# Values estimated by a neural network for known or invented materials

* Y3Mg2Zn2Ga2 [C2/m]: ML-r²SCAN crystal binding energy relative to isolated atoms 3.16 eV atom⁻¹